Estimated by a model fitted to DFT

Calculations on a film of cubic YIr₂(111) on 3C-Ag(111) with ML-estimated r²SCAN+rVV10 yield an ideal work of separation (W_sep) of 2.5 J/m^2.
With ML-estimated r²SCAN+rVV10, we obtain for a film of hexagonal InN(101̄0) on B2 TlCl(110) an ideal work of separation (W_sep) of 0.8 J/m^2.
With ML-estimated r²SCAN+rVV10, we obtain for a film of orthorhombic Ni₂Si(101) on fcc Cu(110) an ideal work of separation (W_sep) of 3.4 J/m^2.
Calculations on a film of face-centered cubic Pt(100) on rhombohedral MoS₂(0001) with ML-estimated r²SCAN+rVV10 (remark: this method failed a lab check: work of separation) yield an ideal work of separation (W_sep) of 1.7 J/m^2.
Calculations on a film of cubic RuAl(100) on tetragonal Mo₂N(001) with ML-estimated r²SCAN+rVV10 yield an ideal work of separation (W_sep) of 6 J/m^2.
With ML-estimated r²SCAN+rVV10, we obtain for a film of trigonal Sb₂Te(0001) on cubic RuAl(110) an ideal work of separation (W_sep) of 1.8 J/m^2.
Calculations on a film of body-centered cubic Na(100) on cubic BaNbO₃(111) with ML-estimated r²SCAN+rVV10 yield an ideal work of separation (W_sep) of 0.9 J/m^2.
With ML-estimated r²SCAN+rVV10, we obtain for the Sb(0001)/diamond-structured C(001) interface (remark: this method failed its lab check) a separation work of 0.6 J/m^2.
With ML-estimated r²SCAN+rVV10, we obtain for a film of cubic V₃Sn(110) on cubic RuAl(110) an ideal work of separation (W_sep) of 5.1 J/m^2.
With ML-estimated r²SCAN+rVV10, we obtain for F-43m ErNiSb(110) on Imma Zn2SnO4(100) [spinel (110)] an ideal work of separation (W_sep) of 2.4 J/m^2.
Calculations on a film of rhombohedral RbSmSe₂(0001) on monoclinic As₂S₃(010) with ML-estimated r²SCAN+rVV10 yield an ideal work of separation (W_sep) of 0.3 J/m^2.
Calculations on a film of orthorhombic PtSi(100) on orthorhombic SrGd₂O₄(100) with ML-estimated r²SCAN+rVV10 (remark: this method failed a lab check: work of separation) yield an ideal work of separation (W_sep) of 1.8 J/m^2.
Calculations on a film of hexagonal PtSb(101̄1) on bct In(110) with ML-estimated r²SCAN+rVV10 yield an ideal work of separation (W_sep) of 1.9 J/m^2.
With ML-estimated r²SCAN+rVV10, we obtain for the Ag(111)/LiF(110) interface (remark: this method failed a lab check: a work of adhesion's change between two substrates) a separation work of 0.5 J/m^2.
With ML-estimated r²SCAN+rVV10, we obtain for a film of body-centered cubic Na(110) on monoclinic TaON(111̄) (remark: this method failed a lab check: work of separation) an ideal work of separation (W_sep) of 1 J/m^2.
Calculations on a film of tetragonal CoPt(101) on orthorhombic Cu₂GeTe₃(101) with ML-estimated r²SCAN+rVV10 yield an ideal work of separation (W_sep) of 1.9 J/m^2.
With ML-estimated r²SCAN+rVV10, we obtain for P63/mcm Hf5Si3(10-10) on I4/mcm Mo2B(211) an ideal work of separation (W_sep) of 4.5 J/m^2.
Calculations on Fm-3m Fe3Al(110) on R-3m PdCoO2(01-12) with ML-estimated r²SCAN+rVV10 yield an ideal work of separation (W_sep) of 3.5 J/m^2.
Calculations on a film of CsCl-type YAg(110) on tetragonal V₈N(100) with ML-estimated r²SCAN+rVV10 yield an ideal work of separation (W_sep) of 3.2 J/m^2.
Calculations on a film of hexagonal Zr₅Si₃(0001) on cubic K₂O(111) with ML-estimated r²SCAN+rVV10 (remark: this method failed a lab check: work of separation) yield an ideal work of separation (W_sep) of 2 J/m^2.
Calculations on a film of trigonal B₂O₃(011̄1) on cubic HfO₂(110) with ML-estimated r²SCAN+rVV10 yield an ideal work of separation (W_sep) of 1.2 J/m^2.
Calculations on a film of cubic CoSi₂(111) on rhombohedral Zr₃O(0001) with ML-estimated r²SCAN+rVV10 yield an ideal work of separation (W_sep) of 4.1 J/m^2.
With ML-estimated r²SCAN+rVV10, we obtain for a film of cubic Ca(100) on hexagonal LiPd(101̄1) an ideal work of separation (W_sep) of 1.6 J/m^2.
Calculations on a film of tetragonal Hf₃Si₂(110) on cubic ScPtSb(110) with ML-estimated r²SCAN+rVV10 (remark: this method failed a lab check: work of separation) yield an ideal work of separation (W_sep) of 3 J/m^2.